Q: What does ML-r2SCAN on a learned potential's paths give for copper vacancy migration in CuInSc (#51) (path: the easiest)?
A: The migration barrier is 1.1 eV.

Q: What does ML-r2SCAN on a learned potential's paths give for Cu migration by the vacancy mechanism in TaCu4 (I4/m) (path: the easiest)?
A: The migration barrier is 0.7 eV.

Q: What does ML-r2SCAN on a learned potential's paths give for O migration by the interstitial mechanism in Ca2TiO4 (P4122) (path: the easiest)?
A: The migration barrier is 0.6 eV.

Task: estimate the ML-HSE06 on a learned potential's paths result for interstitial oxygen (O_i) diffusion in Ba2Ge3Hf2O12 (#142) (ion charge: -2, path: the easiest).
Answer: migration barrier 1.0 eV

Q: What does ML-HSE06 on a learned potential's paths give for molybdenum vacancy migration in K2Mo2O7 (potassium dimolybdate) (#64) (ion charge: 2, path: the easiest)?
A: The migration barrier is 1.6 eV.

Q: What does ML-r2SCAN+rVV10 on a learned potential's paths give for copper vacancy migration in BaCuScSeTe2 (#63) (ion charge: 1, path: the easiest)?
A: The migration barrier is 1.1 eV.

Task: estimate the ML-r2SCAN on a learned potential's paths result for oxygen vacancy migration in SbPO4 (antimony phosphate) (#14) (ion charge: -2, path: the easiest).
Answer: migration barrier 0.6 eV

Task: estimate the ML-HSE06 on a learned potential's paths result for neptunium vacancy migration in CaNpO6Pt (#163) (ion charge: 2, path: the easiest).
Answer: migration barrier 3.0 eV